These calculated values have been blurred a little, so none is exact.

Going by approximate r2SCAN with HSE06 band edges, the electron barrier for a NbIr/AlGaSb₂ (110) stack (remark: this method failed its lab check) should be about 0.18 eV.
Checked the approximate r2SCAN+rVV10 with HSE06 band edges hole barrier from the lower sheet into the upper for a SnS/PdSe₂ heterobilayer (remark: this method failed a lab check: barrier for holes) and got about -1.14 eV.
Within the approximate HSE06 approximation, the transition level above valence band (+2/0) for the chlorine-nitrogen pair (ClO–NO) in baddeleyite (zirconium oxide) (remark: the host may rearrange around Cl_O–N_O(+2)) takes the value about 1.78 eV.
Entry for the oxygen-oxygen pair (Oᵢ–Oᵢ) in monoclinic zirconium oxide (P2₁/c): approximate r2SCAN transition level above valence band (+2/+1) = 0.37 eV.
If you need the segregation energy (from the interior of In0.5Ga0.5As) for substitutional P on the As site at the In₀.₅Al₀.₅As/In₀.₅Ga₀.₅As(001) interface (0.72×10¹⁴ per cm²), approximate r2SCAN gives about -0.10 eV.
Here the migration barrier (within the (0 0 1) plane) for diffusion of interstitial bromine in rhombohedral yttrium oxide fluoride (R-3m, charge state -1) (remark: In r2SCAN a form with the displaced host atom further from the guest, or the host further rearranged, lies up to 0.3 eV below the lowest compact form) is given by approximate r2SCAN as 0.73 eV.
The approximate r2SCAN value of the segregation energy (from the interior of Al0.5Ga0.5As) for H as an interstitial at the interface of Al0.5Ga0.5As on GaAs(001) (1.56×10¹⁴ per cm²) is 0.08 eV.
The approximate r2SCAN+rVV10 with HSE06 band edges data give the hole barrier from the lower sheet into the upper for a phosphorene/PbBi₂Te₄ heterobilayer (remark: this method failed a lab check: barrier for holes) as -0.03 eV.
Density functional theory with approximate r2SCAN puts the top of the highest hop in which the guest moves for vacancy-mediated tin diffusion on the hafnium sublattice in monoclinic hafnium dioxide (P2₁/c, charge state -4) at about 2.62 eV.
Result for a P6₃/mmc NiAs (10-10)/P2₁2₁2₁ BaSiO₃ (001) junction (remark: this method failed a lab check: work of separation), approximate r2SCAN+rVV10 level, work of separation: 0.0 J/m².
